Machine-learned estimates follow: all values approximate what the named method would give, and none is a calculation or measurement. Some random noise has been added.

ML-estimated hybrid DFT (HSE06) pairing energy (neutral defects, positive if bound) for N on O's site next to interstitial Mo in β-Ga2O3 (C2/m): about 3.8 eV.
Going by ML-estimated r2SCAN+rVV10, the relaxed separation work (lower of the values for leaving the impurity on the film or on the substrate) for a film of Ir(001) on ZrO2(-111) (baddeleyite structure) with 1/3 ML of Al at the interface (remark: this method failed a lab check: a work of adhesion's change between two substrates) should be 2.12 J m-2.
For the H_O-F_i associate in sinoite (Si2N2O), we find the ML-estimated hybrid DFT (HSE06) E_b (neutral pair from neutral constituents, > 0 is attractive) to be 2.68 eV.
The table lists the ML-estimated DFT (r2SCAN) segregation energy (energy change on moving the dopant from inside the semiconductor to its most stable interface site) for interstitial Zr at the boundary between Ge(110) and a film of TiSi2 (remark: an idealized interface) as -3.1 eV.
If you need the E_bind for neutral defects (energy cost of separating the pair) for substitutional Fe paired with the Nb interstitial in diamond cubic Si (Fd-3m, #227), ML-estimated hybrid DFT (HSE06) gives 2.46 eV.
We report the ML-estimated DFT (r2SCAN) dopant segregation energy (best interface site relative to the semiconductor interior, negative if the interface is preferred) for Be occupying one Si site placed at the MnSi-on-SiGe(001) interface (remark: an idealized interface) as about -1.53 eV.
[ML-estimated hybrid DFT (HSE06)] The neutral complex binding energy for monolayer WS2 containing an extra F atom on the monolayer and substitutional Ga on the W site as nearest neighbours is 1.8 eV.
Q: What is the ML-estimated hybrid DFT (HSE06) complex binding energy for neutral defects (> 0 is attractive) for the complex formed by substitutional tantalum on the tin site and substitutional tellurium on the oxygen site in rutile tin dioxide (P4_2/mnm, no. 136)? A: about -0.9 eV.
Within the ML-estimated DFT (r2SCAN) approximation, the interfacial segregation energy (energy at the preferred interface site, taking the semiconductor interior as zero) for an interstitial S atom at the buried interface of HfRu-covered Si(110) (remark: an idealized interface) takes the value -3.51 eV.
